Estimates, from a fitted model

Columns: ML-estimated stiffness coefficient C44 [GPa]; ML-estimated thermal conductivity κ [W/(m K)]; ML-estimated shear modulus [GPa]; ML-estimated heat of formation [eV/at.]
Na24P136: 13.8 3.0 13.1 -0.19
tetragonal Fe2Ir2SnTm (I4/mmm, tetragonal): 67 6.8 60 -0.50
ErCu3Ga9: 46.4 32 50.0 -0.26
Ge2H: 16.9 9 20.5 0.09
CaTlAg3F6: 13.1 0.45 15.1 -2.05
W5SiHf2: 123 14 123 -0.26
Mn4Ag4Bi2S6O27: 27.0 1.0 26.1 -1.49
Cs2BiAgF6: 13.4 0.57 15.3 -2.38